Surrogate-model predictions

4H-SiC, As_C substitution next to magnesium substituting for carbon by ML-HSE06 → equilibrium binding energy at mid-gap 0.57 eV
bulk hexagonal BN, nearest-neighbour pair of Ca at a site normally held by B and Cr at an interstitial site by surrogate HSE06 → energy gain upon Ca_B(-1) + Cr_i(0) → Ca_B–Cr_i(-1) 1.27 eV
α-quartz SiO2, Si on O's site next to Zr on Si's site by ML-estimated HSE06 → energy lowering upon pairing, Si_O(-2) + Zr_Si(0) → Si_O–Zr_Si(-2) 1.08 eV
cubic ZnS, F replacing a S atom beside Al substituting for Zn by ML-predicted HSE06 → binding energy of the pair in charge state 0 0.96 eV